# Estimates from a network trained on simulations for known or invented materials (not calculations)

Crystal; Space group; System; Method; Remark; Result
CdMgGa4O8; P-4; (102) surface; ML-r2SCAN+rVV10; -; surface energy 1.5 J/m²
Al4BaS7; #31; Al(Ba) center; ML-r2SCAN with HSE06 band edges; further charges may be stable; transition level above valence band (0/-1) 2.6 eV